Machine-learning estimates for materials that may not exist (not first-principles results):

crystal	space group	system	functional	result
HfSeS	#164	(10-10) facet	ML-r2SCAN	γ_surf 0.56 J/m²
AcCO	P3	C migration by the vacancy mechanism, charge: 3, path: the easiest	ML-HSE06 on a learned potential's paths	migration energy ΔE_m 1.14 eV